These calculated values have been blurred a little, so none is exact

Formula; Case; Functional; Remark; Transition level above valence band (+3/+2) [eV]
monoclinic HfO2; F at an interstitial site adjacent to N substituting for O (F_i–N_O); approximate HSE06; "N_O–F_i(+3) can rearrange into a lower defect; the host may rearrange around N_O–F_i(+3); N_O–F_i(+2) can rearrange into a lower defect; the host may rearrange around N_O–F_i(+2); N_O–F_i can rearrange into a lower defect"; 1.49